Estimates, from a fitted model

A: SmBi₂ has an ML-estimated specific resistance of 118 μΩ cm.
A: Rb2SnGeBr6 has an ML-estimated energy gap of 2.01 eV.
A: B2Sb11 has an ML-estimated formation enthalpy of 0.09 eV atom⁻¹.
A: KSrP has an ML-estimated Debye temperature of 251 K.
A: Ga3Pb has an ML-estimated formation enthalpy of -0.02 eV atom⁻¹.
A: Ba₀.₉₅Ca₀.₀₅HfN₂ has an ML-estimated energy gap of 2.30 eV.
A: Cu₀.₉₆Fe₂.₀₄O₄ has an ML-estimated melting point of 1641 K.
A: DyFe₄As₁₂ has an ML-estimated compression modulus of 150 GPa.
A: Sc₂.₇Sm₀.₃Ga [No. 194] has an ML-estimated a lattice parameter of 5.739 Angstrom.
A: NaCdF3 (Pm-3m) has an ML-estimated energy gap of 7.24 eV.
A: Re₀.₂₇Ru₀.₇₃ (space group No. 194) has an ML-estimated lattice parameter c of 8.1 Å.
A: Ba₂Cd₀.₃Mg₀.₇O₆Te has an ML-estimated energy gap of 4.16 eV.